compound, space group, case, theory, result
tetragonal SrZrO₃ (strontium zirconate), #140, (100) surface, an ML model of the study of adsorption in HSE06 (starting from r2SCAN's structures), NH₃ adsorption energy (HSE06) -0.95 eV
tetragonal MgPt₈, #139, (301) surface, ML-RPBE, DFT (RPBE) adsorption energy for H* -0.44 eV
monoclinic PdInMg₂, #7, (100) surface, ML-RPBE, DFT (RPBE) adsorption energy for H* -0.04 eV
triclinic InFe₂HfC, #1, (010) surface, ML-r2SCAN meta-GGA, CO adsorption energy (r2SCAN) -2.02 eV
cubic Cu₈Zn₇Ru₉, #225, (311) surface, an ML model of the study of adsorption in HSE06+D4 (starting from r2SCAN's structures), oxygen adsorption energy E_ads at the HSE06-D4 level -0.56 eV
orthorhombic Pt₇Au₄Y₃, #71, (123) surface, an ML model of the study of adsorption in HSE06 (starting from r2SCAN's structures), CO adsorption energy (HSE06) -1.57 eV
Tl7InAu11F, P2/c, (010) surface, ML-RPBE, RPBE-calculated adsorption energy E_ads for OH 0.63 eV
trigonal ordered Mg₀.₅Zn₀.₅Y, #164, (0001) surface, ML-RPBE, RPBE-calculated adsorption energy E_ads for OH -2.03 eV
triclinic Al₁₅Hg₂Ag₁₅O₃₂, #1, (001) surface, an ML model of the study of adsorption in HSE06 (starting from r2SCAN's structures), DFT-HSE06 adsorption energy of atomic hydrogen -0.71 eV
cubic Al₂NiMn, #225, (100) surface, an ML model of the study of adsorption in HSE06+D4 (starting from r2SCAN's structures), ΔE_ads(CO) at the HSE06-D4 level -1.94 eV
tetragonal Hf₂GeAs₃, #115, (001) surface, ML-RPBE, DFT (RPBE) adsorption energy for H* -0.31 eV
orthorhombic PbPt₂Sc₂, #65, (100) surface, ML-RPBE, RPBE-calculated adsorption energy E_ads for CO -1.04 eV